Estimated by a model fitted to DFT

estimated r2SCAN gives diffusing Au interstitials carrying total charge 0 in Si2N2O (Cmc21) (orthorhombic) a kinetic barrier to long-range diffusion of 0.52 eV. ML-HSE06 predicts that substitutional silver on the gallium sublattice next to selenium substituting for nitrogen in alpha-GaN (remark: shallow levels aren't counted) has a transition level above valence band (+1/0) of 0.46 eV.